Estimated by a model fitted to DFT

ML-predicted r2SCAN meta-GGA predicts that Cr(i) diffusion in lanthanum aluminum oxide in No. 167 (rhombohedral, net charge 0) has a migration barrier of 1.27 eV. ML-predicted HSE06 hybrid DFT predicts that the (Al(Zn)–Li(i)) defect complex in wurtzite zinc monoxide has a binding energy (positive if they attract) (between neutral defects) of -0.59 eV. estimated HSE06 hybrid DFT gives the (C(Al)–S(N)) defect complex in wurtzite aluminium nitride (remark: shallow levels aren't counted) a transition level below conduction band (0/-1) of 1.27 eV. ML-estimated HSE06 hybrid DFT predicts that C(i) diffusion in germanium oxide in No. 152 (α-quartz, net charge 0) has a migration barrier of 2.21 eV. surrogate HSE06 hybrid DFT predicts that the (Ga(P)–O(P)) defect complex in cubic indium monophosphide in No. 216 (remark: shallow levels aren't counted) has a transition level above valence band (+1/0) of 0.58 eV. surrogate HSE06 hybrid DFT predicts that the (Cl(i)–Ni(i)) defect complex in hexagonal lanthanum(III) oxide has a binding energy (positive if they attract) (between neutral defects) of 0.83 eV. ML-predicted HSE06 hybrid DFT gives the (Si(Ga)–Cr(i)) defect complex in monoclinic gallia (remark: shallow levels aren't counted) a transition level above valence band (+4/+3) of 1.08 eV. ML-estimated HSE06 hybrid DFT predicts that the (Se(S)–Ta(W)) defect complex in tungstenite (tungsten(IV) sulfide) in No. 194 has a binding energy (positive if they attract) (Se_S(0) + Ta_W(-1) → Se_S–Ta_W(-1)) of -0.06 eV.